ML-r²SCAN predicts that tetragonal ordered ScMg<sub>0.25</sub>Zn<sub>0.75</sub> in P4/mmm, tetragonal has an interband ε<sub>2</sub> at 5 eV of 7.4. ML-r²SCAN gives cubic YIrNi<sub>4</sub> in F-43m, cubic an interband ε<sub>2</sub> at 5 eV of 7.9. ML-r²SCAN gives tetragonal Ba<sub>2</sub>Ge<sub>4</sub>Ga<sub>3</sub>Sb in P-4m2, tetragonal an interband ε<sub>2</sub> at 5 eV of 6.5. ML-r²SCAN gives rhombohedral Ti<sub>4</sub>Nb<sub>24</sub>Cr<sub>2</sub>N<sub>9</sub> in R-3m, rhombohedral an interband ε<sub>2</sub> at 5 eV of 12. ML-r²SCAN gives YNiGaZn3 in Cmcm an interband ε<sub>2</sub> at 5 eV of 7.2. ML-r²SCAN predicts that Tl12In2NiPt2Rh11 in P2/m has an interband ε<sub>2</sub> at 5 eV of 8.0. ML-r²SCAN predicts that GaNiSb2 in P-3m1 has an interband ε<sub>2</sub> at 5 eV of 7.5. ML-r²SCAN gives NbPt8Zn2 in C2/m an interband ε<sub>2</sub> at 5 eV of 6.7. ML-r²SCAN gives BaAgGa2Cu in I-4m2 an interband ε<sub>2</sub> at 5 eV of 5.5. ML-r²SCAN predicts that orthorhombic Mg<sub>2</sub>CuAu<sub>8</sub> in Immm, orthorhombic has an interband ε<sub>2</sub> at 5 eV of 4.4. ML-r²SCAN predicts that ZrTa2 in P63/mmc has an interband ε<sub>2</sub> at 5 eV of 11. ML-r²SCAN predicts that monoclinic Ir<sub>4</sub>Sn<sub>3</sub>Al in Pm, monoclinic has an interband ε<sub>2</sub> at 5 eV of 10.